These notes report only estimates from a machine-learned model of what the named methods would give, not calculations or measurements. Some random noise has been added.

As for the 1NN complex of H at a site normally held by Ge with one Nb atom in an interstitial position in germanium, the association energy (energy released on pairing, with all species neutral) with estimated HSE06 comes out at 2.21 eV.
Note on a defect pair in bixbyite In2O3 with one Ca atom in place of a host In atom next to a single F atom replacing O: binding energy (drop in energy from two distant neutral defects to one neutral pair) with estimated HSE06 is 2.4 eV.
Result for the interface between In(101) and B-ended aluminium diboride-type MgB2(0001) containing 9.5e14 Cr atoms per square centimetre (remark: this method has passed no lab check, and failed one on pairs that react), estimated r2SCAN+rVV10 level, relaxed adhesion energy (work per area to split the interface, minimized over which surface keeps the impurity): about 2.5 J/m2.
Result for Au occupying one Ga site next to La occupying one Ga site in zinc-blende GaP (remark: all defects neutral), estimated HSE06 level, pairwise binding energy: 0.60 eV.
Note that the estimated r2SCAN interfacial segregation energy for a single Mn interstitial at the Si(110) face beneath a layer of SrGe (remark: an idealized interface) is -1.6 eV.
Evaluating the work of separation (relaxed, with the impurity staying on whichever surface gives the lower energy) for the Pb(111)/rutile-type MgF2(110) junction incorporating O impurities at 1.1e15 cm⁻² (remark: not checked against measurements) with estimated r2SCAN gives 0.2 J/m².
Estimated HSE06 puts the defect binding energy (pair and separate parts all uncharged, positive means bound) for Cd on the Si sublattice and one Ba atom in place of a host Si atom side by side in SiGe (F-43m) at 0.8 eV.
The complex binding energy (sum of the two neutral formation energies minus that of the neutral pair) for interstitial O directly beside substitutional Pt on the Si site in SiGe, according to estimated HSE06, is 0.9 eV.
In the estimated r2SCAN description of N substituting for Si sitting between the LaSe film and the Si(111) surface (remark: an idealized interface), the segregation energy is about -2.1 eV.
The table lists the estimated r2SCAN interface segregation energy for an extra H atom between lattice sites where amorphous Al2Mg2O5 meets Si(001) (remark: an idealized interface; a learned potential made the glass) as -0.67 eV.
